# ML estimates for known or invented materials

Compound, Space group, Functional, Result
PbVF4, Imma, ML-r2SCAN+U, electron DOS effective mass 0.67 mₑ
In3 Pd8 Si1 Zn27, P-4m2, ML-r²SCAN, R at λ = 650 nm 72.5 %
F10 In1 Sr2 Ta1, P21, ML-r²SCAN, phonon free energy Fph(298 K) -3 meV/atom
Ce4Si3, C2, ML-r2SCAN+rVV10, ρ 5.97 g cm⁻³